Machine-learning estimates, not calculations

Compound, Theory, Remark, Work of separation [J/m^2]
Ti2InN(0001)/4H SiC(0001)B interface, surrogate r²SCAN+rVV10, this method failed a lab check: work of separation, 6.44
NbIr(100)/Ta(110) interface, surrogate r²SCAN+rVV10, -, 5.74
Mg3Sb2(0001)/RuGa2(001) interface, surrogate r²SCAN+rVV10, -, 1.72
V3Sb(111)/MoSe2(0001) interface, surrogate r²SCAN+rVV10, this method failed a lab check: work of separation, 1.23
Cu(111) deposited on BaF2(111), surrogate r²SCAN+rVV10, this method failed a lab check: a work of adhesion's change between two substrates, 0.46
Pna21 BeSiN2(010) on Fm-3m KI(110), surrogate r²SCAN+rVV10, -, 0.43
Pnma YScO3(110) on R-3m Sr3P2O8(0001), surrogate r²SCAN+rVV10, -, 1.51
CoSi2(111)/CaMoO4(101) interface, surrogate r²SCAN+rVV10, this method failed a lab check: work of separation, 0.82